All results below come from a machine-learned surrogate that estimates what the named method would give; none is a calculation or measurement. Some random noise has been added.

For In on Ge's site next to interstitial H in diamond-cubic Ge (Fd-3m), the binding energy (positive = bound) for neutral pair from neutral constituents expected from ML-predicted HSE06 is 1.07 eV.
With ML-predicted HSE06, the incremental binding energy (separate cluster and interstitial minus the combined complex, all neutral) for the complex formed when a single palladium interstitial joins a vacancy with three Si on neighbouring lattice sites in diamond-cubic Ge (Fd-3m) is 3.72 eV.
Estimated binding energy (positive if they attract) (between neutral defects) for a Pd substitutional next to a Zr substitutional in Si (silicon) (ML-predicted HSE06): 1.8 eV.
The binding energy E_b (positive if bound) for neutral defects obtained with ML-predicted HSE06 for a Pt–H defect pair (Pt_Si–H_Ge) in zinc-blende Si0.5Ge0.5 (chemically ordered alloy) is 2.03 eV.
